ML estimates for known or invented materials (not calculations)

[ML-DFT-r2SCAN] BaNb2Al2In2Ga7 (space group P1): plasmonic FOM (−Re ε/Im ε) at 633 nm = 0.00